According to ML-r²SCAN+SOC, AuInSe2 (gold indium selenide) (P-421m, no. 113) has a spin splitting ΔEVB of 46.0 meV.
According to ML-DFT (r2SCAN), Ca3AuZn3Ge2 (calcium gold zinc germanide) (P-62m, no. 189) has a lowest-energy plasmon of 13 eV.
According to ML-DFT (r2SCAN), Ba2Ni3CuAs4 (barium nickel copper arsenide) (P6/mmm, no. 191) has an imaginary dielectric function ε2 (interband only) at 2 eV of 6.6.
At the ML-hybrid DFT (HSE06) level, SrV2O4 (strontium vanadium oxide) (Pmn21, no. 31) shows a birefringence magnitude of 0.21.